BiTaO3(O2) (space group P21/m) by ML-r2SCAN+rVV10 => estimated minimum direct band gap 1.35 eV
trigonal ULi4K2O6 (space group #164) by ML-r2SCAN meta-GGA => estimated minimum direct band gap 2.49 eV
rhombohedral Nb3PdCu3O11 (space group #167) by ML-r2SCAN+U => estimated minimum direct band gap 0.63 eV
orthorhombic TiMnMgO4 (space group #74) by ML-r2SCAN+U => estimated minimum direct band gap 1.33 eV
tetragonal lithium beryllium silicate (Li2BeSiO4) (space group #121) by ML-r2SCAN+rVV10 => estimated minimum direct band gap 6.80 eV
triclinic C12H11IN4O (space group #2) by ML-r2SCAN+rVV10 => estimated minimum direct band gap 2.69 eV
monoclinic Zn2SrTe3 (space group #13) by ML-r2SCANh => estimated minimum direct band gap 2.24 eV
tetragonal SnGa2BeAs4 (space group #121) by ML-r2SCAN meta-GGA => estimated minimum direct band gap 0.98 eV